Estimates, from a fitted model

LaSe0.18S1.82 is characterized by a room-temperature ML-estimated band-gap energy of 2.41 eV.
CuIn1.59B0.41O4 is characterized by a room-temperature ML-estimated band-gap energy of 2.70 eV.
NiV₂S₃.₉₅Se₀.₀₅ (C2/m, no. 12) is characterized by a room-temperature ML-estimated band-gap energy of 0.07 eV.
the cesium cerium thallium telluride Cs₂CeTl₃Te₄ is characterized by a room-temperature ML-estimated band-gap energy of 1.46 eV.
H₄GdI₃O₁₁ is characterized by a room-temperature ML-estimated band-gap energy of 4.88 eV.
the silver gallium indium selenide AgGa₀.₆₅In₀.₃₅Se₂ is characterized by a room-temperature ML-estimated band-gap energy of 1.18 eV.
GaZnGeAs₃ is characterized by a room-temperature ML-estimated band-gap energy of 1.11 eV.